Machine-learning estimates, not calculations

We ran ML-estimated HSE06 on a nearest-neighbor C_i–Sc_C pair in C (Fd-3m) and found that its binding energy (positive if they attract) (Sc_C(+1) + C_i(+1) → Sc_C–C_i(+2)) is 4.96 eV.
We ran surrogate HSE06 on a nearest-neighbor Li_i–Li_Al pair in AlN and found that its binding energy (positive if they attract) (Li_Al(-2) + Li_i(+1) → Li_Al–Li_i(-1)) is 2.01 eV.
We ran ML-predicted HSE06 on a nearest-neighbor In_Si–C_N pair in sinoite (Si2N2O) and found that its binding energy (positive if they attract) (C_N(0) + In_Si(-1) → C_N–In_Si(-1)) is -0.05 eV.
When In on Ga's site next to Nb on Ga's site in wurtzite GaN (P63mc) is calculated with ML-HSE06, the binding energy (positive if they attract) (In_Ga(0) + Nb_Ga(+2) → In_Ga–Nb_Ga(+2)) is 0.09 eV.